ML-DFT (r2SCAN) gives triclinic Sr8HfZr7O24 in P-1 (at 300 K) a median speed (heat carriers) of 3.26 km/s.
ML-r²SCAN+rVV10 with HSE06 band edges predicts that a Ge-on-O antisite (Ge_{O}) in cubic Y2GeO4 in Fd-3m (in the growth that favours it most) (remark: further charges may be stable) has a formation energy with Fermi level at valence band top (charge +2) of 2.27 eV.
ML-r²SCAN+U+rVV10 shifted to the HSE06 gap gives tetragonal Rb2ThSeCl5 in I4mm a birefringence at 589 nm of 0.135.
ML-DFT (r2SCAN) gives tetragonal Sc3Co2RhSn3 in P4/mmm a cohesive energy with spin-orbit coupling of 4.52 eV/atom.
ML-hybrid DFT (HSE06) predicts that orthorhombic Lu3NbO4Se2F2 in Pnma has a reflectance below the gap of 0.150.
ML-r²SCAN + spin-orbit coupling gives triclinic C10H9AuNb2O8 in P-1 a valence spin splitting of 0.00 meV.
ML-DFT (r2SCAN) predicts that CuAg4Zn8 in Pmm2 has a lowest plasma frequency of 6.05 eV.
ML-DFT (r2SCAN) predicts that triclinic C6H8N10S2Zn in P-1 (at 300 K) has a lattice thermal conductivity of 1.48 W/(m K).